Predictions of a model fitted to DFT for real and hypothetical materials (not simulated directly).

Calculations on a film of fcc Al (100) on half-Heusler LiZnP (110) with ML-r2SCAN+rVV10 yield a shortest distance across of 2.44 Å.